Calculated results with some random noise added

Task: estimate the approximate HSE06 result for the Ca-Li pair (Ca_Hf–Li_i) in m-HfO2 (remark: at or just beyond a band edge in HSE06).
Answer: (−1/−2) level relative to the valence band maximum 5.83 eV

Task: estimate the approximate HSE06 result for the Al-Ge pair (Al_Si–Ge_Si) in β-Si3N4 (remark: Al_Si–Ge_Si(-3) has rearranged away from the named sites; some electrons of Al_Si–Ge_Si(-3) may be the host's own).
Answer: (−1/−3) level relative to the valence band maximum 5.31 eV

Task: estimate the approximate HSE06 result for a vacancy of B next to a vacancy of N in BN (space group F-43m) (remark: v_N can rearrange into a lower defect).
Answer: pair binding energy (V_B⁻¹ + V_N⁺¹ ⇌ (V_B–V_N)⁰, positive = bound) 3.1 eV

Q: What does approximate HSE06 give for the Mg-Zr pair (Mg_In–Zr_In) in cubic In2O3?
A: The pair binding energy (Mg_In⁻¹ + Zr_In⁺¹ ⇌ (Mg_In–Zr_In)⁰, positive = bound) is 0.64 eV.

Q: What does approximate HSE06 give for a vanadium atom occupying a Si lattice site next to a C self-interstitial in 4H-SiC?
A: The (0/−1) level relative to the valence band maximum is 1.66 eV.

Task: estimate the approximate HSE06 result for the C-Ca pair (C_O–Ca_Al) in alpha-Al2O3 (space group #167) (remark: C_O–Ca_Al(-3) has rearranged away from the named sites).
Answer: (−2/−3) level's depth below the conduction band minimum 3.47 eV

Task: estimate the approximate HSE06 result for the N-N pair (N_O–N_O) in alpha-quartz SiO2 (space group #154) (remark: the host may rearrange around N_O–N_O(+2)).
Answer: (+2/+1) level relative to the valence band maximum 0.47 eV

Q: What does approximate HSE06 give for the Mg-vacancy pair (Mg_In–V_P) in InP?
A: The pair binding energy (Fermi level at the valence band maximum, positive = bound) is 0.86 eV.